# Predictions of a model fitted to DFT for real and hypothetical materials (not calculations)

| Crystal | Symmetry | Method | Work function [eV] |
|---|---|---|---|
| As2 Nb3 S2(0001) surface | P63/mmc, #194 | ML-PBEsol | 6.01 |